At the ML model of a dielectric-dependent hybrid+SOC level, β-Al0.75Ga1.25O3/β-In0.25Ga1.75O3 on β-AlGaO3(001) (remark: this method failed a lab check) shows a barrier height for electrons going from β-Al0.75Ga1.25O3 to β-In0.25Ga1.75O3 of -0.93 eV.

At the ML model of a dielectric-dependent hybrid+SOC level, the interface of β-Ga1.5In0.5O3 with β-Ga2O3 on β-Al0.5Ga1.5O3(010) (remark: this method failed a lab check) shows a barrier height for electrons going from β-In0.5Ga1.5O3 to β-Ga2O3 of 0.55 eV.

At the ML model of a dielectric-dependent hybrid+SOC level, the interface of KNbO3 with KNb0.75Ta0.25O3 on BaTi0.5Ge0.5O3(001) (remark: this method failed a lab check) shows a barrier height for electrons going from KNbO3 to KTa0.25Nb0.75O3 of 0.07 eV.

According to an ML model of a dielectric-dependent hybrid+SOC, the interface of β-Ga1.75In0.25O3 with β-Ga0.5Al1.5O3 on β-Al0.5Ga1.5O3(001) (remark: this method failed a lab check) has a barrier height for electrons going from β-In0.25Ga1.75O3 to β-Al1.5Ga0.5O3 of 1.51 eV.